According to ML-DFT-r2SCAN, a (102) slab of Zr5CoRu4 (P4/mmm) has a vacuum work function of 3.87 eV.
According to ML-DFT-r2SCAN, a (110) slab of HfZr2C3 (Immm) has a vacuum work function of 4.03 eV.